Rough figures, taken from calculations and perturbed at random

approximate HSE gives a W–O defect pair (W_Hf–O_i) in monoclinic hafnia (space group P21/c, no. 14) (remark: W_Hf–O_i(-2) is lower with its parts further apart) a transition level ε(-/2-) measured from the VBM of 4.5 eV.